crystal, space group, functional, remark, result
Pr2Te2S(0001) [R-3m] with an AgCu2PS4(010) overlayer, -, ML-r2SCAN+rVV10, this method failed a lab check, work of separation W_sep 0.3 J/m2
monoclinic C10H12GaN2O6 (20-1), C2/c, ML-r2SCAN+rVV10, -, surface energy 0.3 J/m2
CaBiMnO5, P21/c, ML-DFT (r2SCAN), -, electron effective mass m* 4 m₀
orthorhombic MnZnGe, Cmcm, ML-DFT (r2SCAN), -, incompressibility 77 GPa